Estimated by a model fitted to DFT

Calculations on a Cu–Li defect pair (Cuᵢ–Liᵢ) in monoclinic hafnium(IV) oxide (P2₁/c, monoclinic) with surrogate HSE06 (remark: shallow levels aren't counted) yield an E_CBM - E(0/2-) of 0.09 eV.